# Properties predicted by machine learning for possibly hypothetical materials

ML-r2SCAN+rVV10 with HSE06 band edges run on Ba(110)/Zr-terminated CaZrO3(010) interface finished: n-type SBH = 0.66 eV
an ML model of a dielectric-dependent hybrid + spin-orbit coupling run on junction between β-Al0.75In0.5Ga0.75O3 and β-(Al0.375Ga0.625)2O3 grown on β-In0.25Ga1.75O3(010) (remark: this method failed a lab check) finished: conduction band discontinuity ΔEc (positive if higher in β-Al0.75Ga1.25O3) = 0.69 eV
ML-r2SCAN+rVV10 with HSE06 band edges run on Al(110) on Ba2HfS4(110), fit 2 (remark: this method failed a lab check) finished: n-type SBH = -0.41 eV
ML-r2SCAN+D3 run on non-crystalline silicon-antimony-selenium-sulfur (9 at.% Si, 7 at.% Sb, 78 at.% Se and 6 at.% S) (remark: a learned potential made the glass) finished: E_form = -0.08 eV/atom